Estimates from a network trained on simulations for known or invented materials (not simulated directly)

Y<sub>2</sub>MgCo<sub>5</sub> in Pbam, No. 55 | ML-r2SCAN | absorptive part of the interband relative permittivity at 3 eV 13.9
Ta<sub>2</sub>Ni<sub>3</sub>Cu in P6<sub>3</sub>/mmc, No. 194 | ML-r2SCAN | absorptive part of the interband relative permittivity at 3 eV 16.1
ordered Y<sub>2</sub>In<sub>0.5</sub>Ga<sub>0.5</sub> in P2<sub>1</sub>/m, No. 11 | ML-r2SCAN | absorptive part of the interband relative permittivity at 3 eV 10.8
Hf<sub>28</sub>Al<sub>9</sub>Fe<sub>36</sub> in R3m, No. 160 | ML-r2SCAN | absorptive part of the interband relative permittivity at 3 eV 18.7
Ni<sub>10</sub>Te<sub>3</sub> in R-3m, No. 166 | ML-r2SCAN+rVV10 | absorptive part of the interband relative permittivity at 3 eV 10.2
Y<sub>5</sub>Ni<sub>2</sub>As in I4/mcm, No. 140 | ML-r2SCAN | absorptive part of the interband relative permittivity at 3 eV 10.4
TlTi3N4 in Pm-3m | ML-r2SCAN | absorptive part of the interband relative permittivity at 3 eV 8.9
La6CuAg5 in Cmmm | ML-r2SCAN | absorptive part of the interband relative permittivity at 3 eV 6.99
Sc3NiIn in P63/mmc | ML-r2SCAN | absorptive part of the interband relative permittivity at 3 eV 12.3
YCaIr2N2 in P-4m2 | ML-r2SCAN | absorptive part of the interband relative permittivity at 3 eV 7.52
InHf<sub>4</sub>N<sub>2</sub>S in P-6m2, No. 187 | ML-r2SCAN | absorptive part of the interband relative permittivity at 3 eV 12.6
Li2ZrZnC in P4/mmm | ML-r2SCAN | absorptive part of the interband relative permittivity at 3 eV 10.1
Sr<sub>2</sub>In<sub>6</sub>Fe<sub>15</sub>Pd<sub>4</sub> in Amm2, No. 38 | ML-r2SCAN | absorptive part of the interband relative permittivity at 3 eV 11.3
ScNiCu<sub>2</sub>Ga<sub>4</sub> in R-3m, No. 166 | ML-r2SCAN | absorptive part of the interband relative permittivity at 3 eV 16.8
BaNi2P4 in I4/mmm | ML-r2SCAN | absorptive part of the interband relative permittivity at 3 eV 9.3
Sr<sub>3</sub>In<sub>4</sub>Sn<sub>4</sub> in Immm, No. 71 | ML-r2SCAN | absorptive part of the interband relative permittivity at 3 eV 13.9